Estimated by a model fitted to DFT

compound  method  remark  ideal work of separation [J m-2]
CuPd(110)/CuAl2-structured Ta2B(101)  ML-estimated r2SCAN+rVV10  this method has passed no lab check, and failed one on pairs that react  4.6
TiAlN2(001) [rock salt (100)] on top of CoPt(001)  ML-estimated r2SCAN+rVV10  -  3.1
Mo2GaC(10-10) on top of ZrB12(110)  ML-estimated r2SCAN+rVV10  -  2.5
Ra(100) on top of Hf3Ge(110)  ML-estimated r2SCAN+rVV10  -  1.4
SrSb2O6(11-20) on top of TcP3(100)  ML-estimated r2SCAN+rVV10  -  1.9
Al(111)/bismite-structured Bi2O3(−101)  ML-estimated r2SCAN+rVV10  this method failed a lab check: a work of adhesion's change between two substrates  1.1
Fe4N(110) on top of B13C2(01-12)  ML-estimated r2SCAN+rVV10  -  5
P63/mmc Ta2GaC(0001) on P63/mmc La(0001)  ML-estimated r2SCAN+rVV10  -  3.2
P-3m1 MgAl2C2(0001) on Pnna BiNbO4(010)  ML-estimated r2SCAN+rVV10  -  1
hexagonal Co(10-10) on top of SiO2(100) [I-42d]  ML-estimated r2SCAN+rVV10  this method failed a lab check: work of separation  2
Sn(100) on top of PbTe(100)  ML-estimated r2SCAN+rVV10  this method failed a lab check: work of separation  0.6
LiGa(100) on top of LiBr(100)  ML-estimated r2SCAN+rVV10  this method failed a lab check: work of separation  0.3